formula; symmetry; theory; remark; predicted smallest direct band-gap energy E_g,dir [eV]
In3PTe3; Cm, No. 8; ML-HSE06; -; 0.53
Fr2Pa2O5F2; I4/mmm, No. 139; ML-r²SCAN; -; 3.20
LiGe2Br5; Cm, No. 8; ML-HSE06; -; 2.86
sodium tetrahydridoborate; P4_2/nmc, No. 137; ML-HSE06; -; 7.94
TaMn4I3F24; R3, No. 146; ML-r²SCAN; -; 1.83
HgBe2S3; Cmc2_1, No. 36; ML-r²SCAN+rVV10; -; 2.59
Fe4W2O9; Cc, No. 9; ML-HSE06; -; 1.72
BiNd3S6; P-1, No. 2; ML-r²SCAN+rVV10; 4f levels left out; 2.14
Si15H20O2; Cc, No. 9; ML-r²SCAN+rVV10; -; 2.74
Rb2KLi3As2; R-3m, No. 166; ML-HSE06; -; 1.44
Sr2CaYIrO6; R-3c; ML-HSE06; -; 3.89
Ca2BCd2Ge2O8(VO4); Ibca, No. 73; ML-HSE06; -; 4.17
MnSbO4; P63/m; ML-r²SCAN; -; 0.98
Mo2W6O23; P2/c, No. 13; ML-r²SCAN+U; -; 0.68
Rb2Cu2TeS; Amm2, No. 38; ML-HSE06; -; 2.48
PbGa4S7; Pmn2_1, No. 31; ML-r²SCAN+rVV10; -; 3.10